# Output of a DFT surrogate (not calculations)

Q: What does ML-r²SCAN give for Ca4SrAl5Ge (P-6m2)?
A: The estimated band gap is 0.00 eV.

Q: What does ML-r²SCAN give for Ag2Se (P21/c)?
A: The estimated band gap is 0.04 eV.

Q: What does ML-r2SCAN+rVV10 give for Pd6Ge9ZnSe2 (P-4m2)?
A: The estimated band gap is 0.00 eV.

Task: estimate the ML-r²SCAN result for Cs2BeGeF6 (I41).
Answer: estimated band gap 5.48 eV